Machine-learning estimates, not calculations

surrogate DFT-HSE06 gives Fe migration by the interstitial mechanism in Al2O3 (C2/m) (θ-phase, charge +2) a migration barrier of 0.57 eV.
estimated DFT-HSE06 predicts that the vacancy-rhenium pair (v_Ga–Re_In) in CuAu-type In0.5Ga0.5As (alloy in an ordered configuration) (remark: shallow levels aren't counted) has an E(0/1-) - E_VBM of 0.13 eV.